formula  symmetry  theory  avg. Im ε_inter for λ from 800 to 2500 nm
ZnZr6Sb2  P-62m  ML-DFT-r2SCAN  29.8
CoNi2P  P4/mmm  ML-DFT-r2SCAN  33.7
SnZnMgCr  Pmmm  ML-DFT-r2SCAN  28.4
PdMg5  Pmma  ML-DFT-r2SCAN  42.0
Ga5Si2Ag8As3Rh12  Cmmm  ML-DFT-r2SCAN  34.2
Ti6PdY2  Cmmm  ML-DFT-r2SCAN  42.4
Fe4Al5Si  C2/m  ML-DFT-r2SCAN  34.7
Pt3RhLa2Sb4  R3m  ML-DFT-r2SCAN  30.3